Estimates, from a fitted model

# ML-estimated refractive index; ML-estimated band gap [eV]; ML-estimated mean atomic volume [Å³]; ML-estimated linear expansion coefficient [×10⁻⁶ K⁻¹]
Li2SeS4: 2.3 2.2 20.7 26.3
Hf0.76Sc0.24O1.9434: 2.1 5.3 11.57 6.4
MgMnCoNiTi4O12 (R-3): 2.4 2.0 10.46 8.4
Bi2Br6Cl3Hg3: 2.3 2.9 30.8 37.1
Rb3TiCl6: 1.6 2.1 30.8 30.9
SiH4: 1.5 9.6 13.79 32.7
CuH8Br4N2: 1.8 2.2 14.05 26.0
ZrAgS2 (#194): 3.1 1.5 20.0 12.7
SbNO3: 1.9 3.3 13.89 16.8
Cs6MnSb4Sr: 2.8 0.73 43.5 29.6
Ca0.3007Cd0.0093Sr0.38Eu0.31H2: 2.3 1.9 13.82 17.0
Ca1.03Mn0.714Zn0.126Mg0.115Fe0.015C2O6: 1.7 4.4 11.08 12.9
Ba2Y2Si4O13: 1.7 6.6 14.20 8.2
CaCdH16Br4O8: 1.6 4.7 12.24 25.8
Ni3Fe2Si3O12: 2.0 2.5 9.92 7.7
K3TbHgBr7: 1.8 3.3 33.8 33.9